Surrogate-model predictions

formula; theory; work of separation [J/m²]
trigonal SrMg2Bi2(10-11)/rhombohedral BaSiF6(11-20) stack; surrogate r2SCAN+rVV10; 0.39
rock-salt NdSb(100)/tetragonal CuAu(001) stack; surrogate r2SCAN+rVV10; 2.04
Pmmn Cu3Al(001) on C2/m NbTe2(20-1); surrogate r2SCAN+rVV10; 1.02
Pm-3m ScPt(111) on P42/mnm IrO2(101); surrogate r2SCAN+rVV10; 4.51